| crystal | symmetry | theory | energy of the lowest plasmon mode [eV] |
|---|---|---|---|
| Co₃MoN₄ | I4̄2m, tetragonal | ML-r²SCAN | 11.2 |
| Sc₃Nb₄Bi₂B₂C₄ | P3̄m1, trigonal | ML-r²SCAN | 18.3 |
| Ag₂SbSr₈ | P4/mmm, tetragonal | ML-r²SCAN | 7.6 |
| ScZr₄C₄ | I4/m, tetragonal | ML-r²SCAN | 17.7 |
| Sc₄PS₄ | I4/m, tetragonal | ML-r²SCAN | 1.2 |
| Cd₅BiAs₂ | Ccce, orthorhombic | ML-r²SCAN | 11.6 |
| ZrAuSn | F4̄3m, cubic | ML-r²SCAN | 13.8 |
| SrScCu10 | Pmmm | ML-r²SCAN | 8.7 |
| CsYZn₈Ag₆Pt₈ | P1, triclinic | ML-r²SCAN | 10.4 |
| Nb₂VSn₂Mo₂Ir | Pmm2, orthorhombic | ML-r²SCAN | 19.7 |
| LaAlSi | I4₁md, tetragonal | ML-r²SCAN | 13.9 |
| ordered Ba₀.₅Sr₀.₅P₂Pd | Pm, monoclinic | ML-r2SCAN+rVV10 | 14.0 |
| SrFeCoP₂ | I4̄m2, tetragonal | ML-r²SCAN | 16.5 |
| Sr₈Al₂Ga₃Sn₃ | Fmmm, orthorhombic | ML-r²SCAN | 11.1 |
| Ga6PtCa5 | Immm | ML-r²SCAN | 12.6 |
| IrIn₂Bi₂ | C2/m, monoclinic | ML-r²SCAN | 13.3 |